Neural-network predictions for materials that may not exist (not calculations)

[ML-r²SCAN+rVV10 with HSE06 band edges] P4/nmm Ta2Se(001) on R-3c Al2O3(01-12) (remark: this method failed a lab check): n-type Schottky barrier = 4.35 eV
[an ML model of the study of a defect (r²SCAN, against HSE06's band edges, with one trapped carrier's self-interaction removed)] Si3N4 (space group Fd-3m), substitutional tin impurity at the silicon site (remark: further charges may be stable): formation energy of the defect with the Fermi level at mid-gap, under growth conditions that favour it = 3.28 eV
[ML-r²SCAN+rVV10 with HSE06 band edges] K(110)/YF3(010) interface: n-type Schottky barrier = 1.89 eV
[ML-r²SCAN+rVV10] Pm-3m KHgF3(110) on Pnma BaCu2Se2(001) (remark: this method failed a lab check): W_sep = 1.38 J/m^2
[ML-r²SCAN with HSE06 band edges] Ti3PbO7 (space group P21/m), substitutional bismuth impurity at the lead site, growth conditions giving the lowest defect formation energy (remark: further charges may be stable): formation energy with the Fermi level at midgap = -0.50 eV
[ML-DFT-HSE06] TiCa4N4 (space group P-1), substitutional lanthanum impurity at the calcium site (remark: further charges may be stable): (+/0) defect level above the top of the valence band = 2.37 eV
[ML-r²SCAN+rVV10] Pnma GeS(001) on Fd-3m Ca2Ta2O7(110) (remark: this method failed a lab check): W_sep = 0.59 J/m^2
[an ML model of the study of a defect (r²SCAN+rVV10, against HSE06's band edges)] BiPb2I (space group R-3m), hydrogen in an interstitial position (remark: further charges may be stable): formation energy of the defect with the Fermi level at mid-gap, under growth conditions that favour it = 1.41 eV